At the ML-DD-RSH-CAM level, N on Se's site in CuInSiSe4 (space group I-4) (remark: further charges may be stable) shows a transition level below conduction band (0/-1) of 1.53 eV. According to ML-r2SCAN with HSE06 band edges, a substitutional P impurity at the O site (PO) in SrGe4O9 (space group C2) (remark: further charges may be stable) has a transition level below conduction band (0/-1) of 1.69 eV. At the ML-r2SCAN+rVV10 with HSE06 band edges level, a substitutional Cr impurity at the Ga site (CrGa) in Ga4GeSb2Te (space group I-42m) (remark: further charges may be stable) shows a transition level below conduction band (0/-1) of 0.47 eV. According to ML-DD-RSH-CAM, a substitutional Li impurity at the Sr site (LiSr) in Bi2Sr2O7 (space group Imma) (remark: further charges may be stable) has a transition level below conduction band (0/-1) of 1.11 eV.